formula & symmetry & system & method & remark & (-/0) acceptor level above the valence band [eV] \\
\hline
tin iridium iodide SnIrI2 & C2/m, No. 12 & N_Ir defect & ML-HSE & further charges may be stable & 0.6 \\
α-BaAlF5 & - & S_F defect & ML-HSE & further charges may be stable & 4.7 \\
barium oxide BaO2 & I4/mmm, No. 139 & Cl_O defect & ML-r2SCAN with HSE06 band edges & further charges may be stable & 1.8 \\
sodium cadmium nickel hydride Na2Cd2NiH6 & Pnma, No. 62 & V_H defect & ML-HSE & further charges may be stable & 1.4 \\